Machine-learning estimates, not calculations

- m-hafnium oxide, P at the Hf position neighboring an O-site vacancy (PHf–VO): surrogate HSE06 hybrid DFT pair binding energy (P_Hf′′′ + V_O× -> (P_Hf–V_O)′′′, positive = bound) 1.57 eV